Machine-learning estimates (not calculations)

crystal, space group, theory, result
CoBa2CsO2, "I4/mmm, tetragonal", ML-HSE, electronic permittivity 4.76
Nd3Cu3Sb4, I-43d, ML-r²SCAN, electronic permittivity by r2SCAN 23.4